Within ML-HSE06, CaNdRhO4 (calcium neodymium rhodium oxide) (I4mm, no. 107) is found to have a static dielectric constant κ of 18.2.